Learned estimates of DFT results:

When YPO4(110) with a LaYO3(001) overlayer is calculated with ML-r2SCAN+rVV10 with HSE06 band edges, the valence-band offset (LaYO3 minus YPO4) is 1.56 eV.